Values estimated by a neural network.

ML-r2SCAN+rVV10 run on TaAsO2F6 (R-3), evaluated at temperature T = 300 K finished: lattice thermal diffusivity (D_lat) = 0.81 mm²/s